Estimated by a model fitted to DFT

YB$_{12}$(111) (Fm-3m) on top of MgAl$_2$Se$_4$(0001) (R-3m)
functional: ML-estimated r²SCAN+rVV10
remark: this method failed a lab check: work of separation
work of interfacial separation: 0.26 J m⁻²

Ge$_2$ON$_2$(110) (Cmc2$_1$) on top of InPO$_4$(011) (Cmcm)
functional: ML-estimated r²SCAN+rVV10
work of interfacial separation: 1.56 J m⁻²

V$_3$B$_2$(201) (P4/mbm) on top of AlGaAs$_2$(001) (P-4m2) [zincblende (100)]
functional: ML-estimated r²SCAN+rVV10
remark: this method failed a lab check: work of separation
work of interfacial separation: 2.23 J m⁻²

SnS(100) (Pnma) on top of BAsO$_4$(100) (I-4)
functional: ML-estimated r²SCAN+rVV10
work of interfacial separation: 0.29 J m⁻²

Sn(100)–lithiophosphate-structured Li$_3$PO$_4$(010) interface
functional: ML-estimated r²SCAN+rVV10
remark: this method failed a lab check: a work of adhesion's change between two substrates
work of separation (WoS): 0.34 J m⁻²

Fm-3m Al(111) on P63/mmc Li3P(0001)
functional: ML-estimated r²SCAN+rVV10
remark: this method failed a lab check: work of separation
work of interfacial separation: 0.76 J m⁻²

ScS(100) (Fm-3m) on top of HfC(100) (Fm-3m)
functional: ML-estimated r²SCAN+rVV10
work of interfacial separation: 1.05 J m⁻²

LiZn(111) (Fd-3m) on top of Cu$_2$SnTe$_3$(121) (Imm2)
functional: ML-estimated r²SCAN+rVV10
work of interfacial separation: 1.41 J m⁻²

Cu$_3$Au(111)–Ti-terminated 211 MAX-structured Ti$_2$AlN(0001) interface
functional: ML-estimated r²SCAN+rVV10
remark: this method has passed no lab check, and failed one on pairs that react
work of separation (WoS): 4.27 J m⁻²

PtSb(10-10) (P6$_3$/mmc) on top of SrCuAs(0001) (P6$_3$/mmc)
functional: ML-estimated r²SCAN+rVV10
remark: this method failed a lab check: work of separation
work of interfacial separation: 1.09 J m⁻²

HfSi(210) (Pnma) on top of Ni$_3$Sn$_4$(100) (C2/m)
functional: ML-estimated r²SCAN+rVV10
work of interfacial separation: 2.86 J m⁻²

Fd-3m LuIr2(110) on Im-3m Cs(110)
functional: ML-estimated r²SCAN+rVV10
work of interfacial separation: 1.17 J m⁻²

Pm-3m VTc(110) on P4/nmm PbClF(001)
functional: ML-estimated r²SCAN+rVV10
remark: this method failed a lab check: work of separation
work of interfacial separation: 1.08 J m⁻²

Bi$_2$Se$_3$(0001) (R-3m) on top of ThCu$_2$P$_2$(10-11) (P-3m1)
functional: ML-estimated r²SCAN+rVV10
work of interfacial separation: 0.67 J m⁻²

P63/mmc Mg(10-11) on Pnma Li3PO4(101)
functional: ML-estimated r²SCAN+rVV10
remark: this method failed a lab check: work of separation
work of interfacial separation: 0.61 J m⁻²

Im-3m Mo(110) on Cmcm Hf3AlN(001)
functional: ML-estimated r²SCAN+rVV10
work of interfacial separation: 4.23 J m⁻²